# Neural-network predictions

| Compound | Symmetry | Method | Cohesion energy [eV/atom] |
|---|---|---|---|
| RbGeAs | P6_3mc | ML-r²SCAN | 2.87 |
| Ag4Cr3Ti3V2O16 | P1 | ML-r²SCAN | 5.52 |
| ordered Hf0.25Zr0.75 | I4/mmm | ML-r²SCAN | 5.83 |
| AgMn7Mo8H32 | Pm | ML-r²SCAN | 3.12 |